| crystal | symmetry | method | optical reflectivity R at 650 nm [%] |
|---|---|---|---|
| W2Ir9Pt | P4/mmm | ML-r2SCAN meta-GGA | 67.4 |